Surrogate-model predictions

Crystal & Functional & Remark & W_sep [J/m²] \\
\hline
rhombohedral RbHoS₂ (0001) with a hexagonal Ti₂InN (0001) overlayer & ML-r2SCAN+rVV10 & this method failed a lab check: work of separation & 0.41 \\